Ca3Rh7Ga2 (R-3m) was studied in ML-r2SCAN, where its colour CIELAB (L*) equals 85.2. Within ML-r2SCAN, ZrNi3P2 (C2/m) is found to have a colour CIELAB (L*) of 74.5. cubic Cu3HoNi4O12 (Im-3) was studied in ML-r2SCAN+U, where its colour CIELAB (L*) equals 58.8. Within ML-r2SCAN, monoclinic LiPdZn4 (C2/m) is found to have a colour CIELAB (L*) of 84.9. Within ML-r2SCAN, Cu4Ag5Ge (P4/mmm) is found to have a colour CIELAB (L*) of 88.9. Within ML-r2SCAN, orthorhombic Co3Er2Pd6 (Cmmm) is found to have a colour CIELAB (L*) of 79.7. monoclinic CP2S3Sc6 (C2/m) was studied in ML-r2SCAN, where its colour CIELAB (L*) equals 61.8. La2WAl5B2 (P4/mbm) was studied in ML-r2SCAN, where its colour CIELAB (L*) equals 78.1. Within ML-r2SCAN, tetragonal Ag6Au10Rh9Ru5 (P4/mmm) is found to have a colour CIELAB (L*) of 87.8. orthorhombic Mg6Pd9Pt12Sc5Sn2 (Pbam) was studied in ML-r2SCAN, where its colour CIELAB (L*) equals 80.2. tetragonal CuMgSc4 (P4/mmm) was studied in ML-r2SCAN, where its colour CIELAB (L*) equals 77.8. Zr4As (Pm-3m) was studied in ML-r2SCAN, where its colour CIELAB (L*) equals 79.2. Within ML-r2SCAN, tetragonal CuIr6Pd (P4/mmm) is found to have a colour CIELAB (L*) of 90.5. tetragonal AuSr3Zn2 (P4/mmm) was studied in ML-r2SCAN, where its colour CIELAB (L*) equals 78.6. Within ML-r2SCAN, orthorhombic AgGe3In4Sr2 (Amm2) is found to have a colour CIELAB (L*) of 81.9. Within ML-r2SCAN, Ni2YMgN (P4/mmm) is found to have a colour CIELAB (L*) of 73.2.